Approximate values from a learned model (not simulated directly).

Calculations on I4/mcm Mo5Si3(110) on F-43m AlP(110) with ML-r2SCAN+rVV10 with HSE06 band edges (remark: this method failed a lab check) yield an electron barrier of 0.65 eV.
Calculations on a-Al0.22As0.31Se0.47 with ML-r2SCAN with HSE06's shift (remark: a learned potential made the glass; this method failed a lab check) yield an estimated Tauc gap of 1.77 eV.
With ML-HSE06 hybrid DFT, we obtain for a vacant fluorine site in RbZn2(BO3)F2 in R32 (remark: further charges may be stable) a transition level above valence band (0/-1) of 4.98 eV.
Calculations on PbZrO3 in R-3 with ML-r2SCAN+rVV10 (remark: without LO-TO splitting) yield a highest zone-center phonon of 653 cm-1.
Calculations on Cs4K3SrPaSi2O11 in P4_2/mnm with ML-r2SCAN meta-GGA yield a shear modulus of 24.7 GPa.
With ML-r2SCAN+rVV10, we obtain for Ba2LaYSe4 in P2/m a formation energy of -2.24 eV/atom.
Calculations on MgFeBO4 in C2/m with ML-r2SCAN meta-GGA yield an electronic permittivity by r2SCAN of 4.15.
With ML-HSE06 + spin-orbit coupling, we obtain for Si0.5625Ge0.4375/InP on In0.3125Al0.6875As(110) (remark: this method failed a lab check) a hole barrier from the first layer into the second of 0.59 eV.